Output of a DFT surrogate for real and hypothetical materials (not calculations)

ML-HSE06 run on a-Ge19Sb27S54 (at.%) (remark: a learned potential made the glass) finished: predicted band gap E_g excluding band-tail states = 2.15 eV
ML-r2SCAN run on a-CaO–La2O3–Y2O3 (75.8 mol% CaO, 14.9 mol% La2O3, 9.3 mol% Y2O3) (remark: a learned potential made the glass) finished: predicted energy gap including band tails = 3.39 eV
ML-HSE06 run on a-MgO–SiO2 (71 mol% MgO, 29 mol% SiO2) (remark: a learned potential made the glass) finished: predicted energy gap including band tails = 5.01 eV
ML-HSE06 run on amorphous Al63Si37 oxide (remark: a learned potential made the glass) finished: predicted energy gap including band tails = 5.58 eV